Values estimated by a neural network for materials that may not exist (not calculations)

* thallium chromium uranium oxide Tl₃CrU₂O₉ (P3̄m1, trigonal): ML-r²SCAN hole effective mass along c 7 m_e
* barium strontium iron fluoride BaSr₃Fe₄F₁₆ (I4/mcm, tetragonal): ML-r²SCAN hole effective mass along c 49 m_e
* B₅C₂ (C2, monoclinic): ML-r²SCAN hole effective mass along c 0.5 m_e
* CsNaB₂Cl₈ (P3̄, trigonal): ML-r2SCAN+rVV10 hole effective mass along c 9 m_e